# Surrogate-model predictions for possibly hypothetical materials (not first-principles results)

compound; symmetry; theory; remark; highest-frequency Γ mode without LO–TO splitting [cm⁻¹]
Mg2FeO4; Cmmm; ML-r²SCAN+U; without LO-TO splitting; 653
Cd₉CuH₄C₃Br₁₇N₃; P4/nmm, No. 129; ML-r²SCAN+rVV10; without LO-TO splitting; 3297
Sm3BeBiS7; P63; ML-r2SCAN meta-GGA; without LO-TO splitting; 512
La2CrO6; I41/acd; ML-r²SCAN+U; without LO-TO splitting; 949
LaK₃Si₂O₇; P4mm, No. 99; ML-r2SCAN meta-GGA; without LO-TO splitting; 1032
ErLiP; Pnma; ML-r2SCAN meta-GGA; without LO-TO splitting; 433
sodium niobate (NaNbO₃); Pbcm, No. 57; ML-r2SCAN meta-GGA; without LO-TO splitting; 914
6H-Ir₂LuBa₃O₉; -; ML-r2SCAN meta-GGA; without LO-TO splitting; 785
ordered K₁.₅Li₀.₅UO₄; I4/mmm, No. 139; ML-r²SCAN+U; without LO-TO splitting; 768
CoTl₂Se₂; Ibam, No. 72; ML-r²SCAN+rVV10; without LO-TO splitting; 235
Bi₂Fe₄ScYO₁₂; R3, No. 146; ML-r²SCAN+U+rVV10; without LO-TO splitting; 679
C14H14O3; P21; ML-r²SCAN+rVV10; without LO-TO splitting; 3191